Surrogate-model predictions

Crystal	Theory	Remark	Result
gold (111)/tantalum arsenide (001) stack	surrogate r2SCAN+rVV10	-	work of interfacial separation 3.6 J/m^2
dititanium oxide (01-11)/Ba3As2O8 (0001) stack	surrogate r2SCAN+rVV10	this method failed a lab check: work of separation	work of interfacial separation 0.6 J/m^2
P4/mbm V3B2(201) on Pa-3 CuS2(110)	surrogate r2SCAN+rVV10	-	work of interfacial separation 3.7 J/m^2
pentatitanium trisilicide (10-11)/PdHg (110) stack	surrogate r2SCAN+rVV10	-	work of interfacial separation 3 J/m^2
1T'-MoTe2 (001)/potassium bromate (11-20) stack	surrogate r2SCAN+rVV10	this method failed a lab check: work of separation	work of interfacial separation 0.2 J/m^2
Zr-ended strontium zirconate (101) (orthorhombic perovskite structure) covered by magnesium (0001)	surrogate r2SCAN+rVV10	this method failed a lab check: a work of adhesion's change between two substrates	work of separation (WoS) 0.9 J/m^2
P6/mmm La10Si8O3(10-10) on Pnma PtSi(011)	surrogate r2SCAN+rVV10	-	work of interfacial separation 2.4 J/m^2
ZrGeTe4 (010)/ceria (110) stack	surrogate r2SCAN+rVV10	-	work of interfacial separation 0.3 J/m^2
cesium lead fluoride (110)/BaB2Se6 (001) stack	surrogate r2SCAN+rVV10	-	work of interfacial separation 0.3 J/m^2
Fm-3m KBr(100) on Cc Cu2GeSe3(010)	surrogate r2SCAN+rVV10	-	work of interfacial separation 0.2 J/m^2
Pmmn Cu3Ge(100) on P4/mmm CuAu(110)	surrogate r2SCAN+rVV10	-	work of interfacial separation 2.6 J/m^2
VNi3 (101)/copper (111) stack	surrogate r2SCAN+rVV10	-	work of interfacial separation 4 J/m^2